Estimated by a model fitted to DFT

| formula | space group | case | functional | remark | result |
|---|---|---|---|---|---|
| baddeleyite-type HfO2 | - | single Li atom replacing Hf adjacent to the Sn_Hf substitutional defect | ML-HSE06 | - | binding energy (positive if they attract) (between neutral defects) 0.25 eV |
| 4H-SiC | - | O replacing a Si atom paired with an extra, interstitial F atom | estimated HSE06 | shallow levels aren't counted | ε(0/-1) referenced to the valence band edge 2.19 eV |
| GaAs | - | Cl_As–V_As complex in the +3 charge state, zinc-blende | ML-estimated r2SCAN | - | migration barrier 2.33 eV |
| wurtzite AlN | - | extra, interstitial H atom next to a Ni_i interstitial | ML-HSE06 | shallow levels aren't counted | position of the +3/+2 level above the VBM 0.53 eV |
| zinc-blende GaP | - | interstitial Be next to Ca on the Ga sublattice | ML-estimated HSE06 | - | binding energy when E_F lies at mid-gap 1.26 eV |
| litharge-type SnO | - | Ta(i) carrying total charge +3 | ML-r2SCAN | - | migration barrier 1.21 eV |
| bixbyite In2O3 | Ia-3 | Ca_In-C_i complex | ML-predicted HSE06 | - | neutral complex dissociation energy 2.95 eV |
| β-Si3N4 | - | nearest-neighbour pair of an interstitial H atom and one Zr atom in place of a host Si atom | ML-HSE06 | shallow levels aren't counted | -2/-3 thermodynamic level (from VBM) 5.54 eV |
| ZrO2 | P21/c | I migration by the vacancy mechanism, monoclinic, on O's site, paired with a vacancy of O, charge +3 | ML-estimated HSE06 | - | migration barrier 2.46 eV |
| Si | Fd-3m | interstitial Nb diffusion, diamond-cubic, charge +3 | ML-predicted r2SCAN | - | migration barrier 1.58 eV |
| 2H-WSe2 | P63/mmc | extra Na atom between lattice sites paired with a vacant W site at nearest-neighbour distance | estimated HSE06 | - | binding energy for E_F pinned at the valence band's top 0.29 eV |
| alpha-GaN | - | nearest-neighbor pair of a vacant Ga site and a vacancy on the Ga site | ML-HSE06 | shallow levels aren't counted | E(0/-1) − E_VBM 1.6 eV |